Learned estimates of DFT results (not first-principles results):

Crystal & Symmetry & Case & Functional & Remark & Result \\
\hline
Zr$_2$As$_2$Se & P$\bar{3}$m1, #164 & - & ML-HSE06 hybrid DFT & - & predicted band-gap energy 0.00 eV \\
TbAu₄Ge & Cmmm & - & ML-r2SCAN meta-GGA & - & electrical resistivity at 300 K 26.1 micro-ohm cm \\
amorphous Ta84Y16 oxide & - & - & ML-r²SCAN with HSE06's shift & a learned potential made the glass; this method failed a lab check & predicted Tauc band gap 4.72 eV \\
Na3VO4 & P213 & - & ML-r2SCAN meta-GGA & - & heat of formation -2.33 eV atom⁻¹ \\
CsK$_8$Br(112) & I4/mmm, #139 & - & ML-r²SCAN+rVV10 & - & WF 2.20 eV \\
cubic LaS(100)/monoclinic Ba$_3$P$_{14}$(011) Schottky contact & - & - & ML-r²SCAN+rVV10 with HSE06 band edges & this method failed a lab check & n-type Schottky barrier height 0.46 eV \\
Zn$_4$O(AsO$_4$)$_2$ & P2$_1$/c, #14 & calcium replacing oxygen (Ca$_{O}$), in the growth that favours it most & ML-r²SCAN with HSE06 band edges & further charges may be stable & formation energy with the Fermi level at midgap 2.32 eV \\
CaMoTeO$_6$ & P$\bar{4}$2$_1$m, #113 & molybdenum vacancy (V$_{Mo}$) & ML-r²SCAN with HSE06 band edges & further charges may be stable & acceptor level (0/-1) above E$_v$ 2.02 eV \\
SrNiN & Pnma, #62 & neutral strontium vacancy (V$_{Sr}$), Sr-rich & ML-r2SCAN meta-GGA & - & E$_{form}$ 3.22 eV \\
K$_2$PbUSe$_4$ & P2/m, #10 & - & ML-r²SCAN+rVV10 & - & predicted band-gap energy 0.66 eV \\
LiHf$_3$O$_4$(31$\bar{1}$) & C2/m, #12 & - & ML-r2SCAN meta-GGA & - & WF 2.50 eV \\
Y$_5$Pd$_2$In(105) & I4/mcm, #140 & - & ML-BEEF-vdW, on RPBE's structures & - & ΔE$_{ads}$ of H* (DFT, BEEF-vdW) -0.96 eV \\